Estimates, from a fitted model

For each compound: ML-estimated thermal conductivity [W/(m K)]; ML-estimated atomic volume [Å³]; ML-estimated formation enthalpy [eV/atom]
CdSnP0.31As1.69: 2.7, 27.3, -0.16
La6N2V: 6.0, 25.9, -0.70
Ga4Se3: 1.6, 23.0, -0.59
ZnSnP1.37As0.63: 3.6, 23.3, -0.29
In5NaSe8: 1.4, 27.7, -0.72
BaFe6O10: 4.9, 11.89, -1.9
Mo6Nb8Y: 41, 17.64, -0.06
Ba3GaSb3: 0.9, 37.5, -1.0
Pb0.7Co0.3Se: 0.63, 25.7, -0.42
As2NdNi4: 9, 14.61, -0.66
NaYS2O8: 2.8, 12.62, -2.3
AgI0.85F0.15: 0.18, 28.6, -0.39
GaNS2Zn2: 7.3, 16.72, -0.8
AsMnTe3: 1.6, 27.9, -0.26
Zn0.73Mg0.27Se: 4.7, 23.5, -1.0
In3GaSb4: 6.2, 32.6, -0.15
SrMgSiO4: 2.3, 12.96, -3.3
LiNaS: 4.2, 17.88, -1.4
AgEuO2: 4.2, 17.23, -2.2
Sc3AlO6: 10, 10.99, -3.8
Ag4Ca2Eu2O11Sn2: 2.4, 14.20, -2.1
Si2.85Ge0.15N3.71O0.22: 24, 11.26, -1.3
Ca4.78Er0.22P3ClO12: 2.0, 13.19, -3.3
Ca4O10RhTm3: 1.7, 13.09, -3.3